Predictions of a model fitted to DFT for materials that may not exist

At the ML-r²SCAN with HSE06 band edges level, N_O in cesium technetium oxide (CsTcO4) [I41/a] (in the growth that favours it most) (remark: further charges may be stable) shows a defect formation energy of the 0 charge state for E_F at the valence band edge of 3.22 eV. According to ML-r²SCAN and r²SCAN+rVV10, TlInSbAsSe5 [P3] has an ω_LO,max of 258 1/cm. According to ML-r²SCAN, PdGe11O24 [P1] has a lattice contribution to the permittivity ε_latt of 7.5. At the ML-r²SCAN+U level, Cs2NaMgZnCoCl10 [P-31c] shows a m_h (∥ ab) of 8.3 mₑ.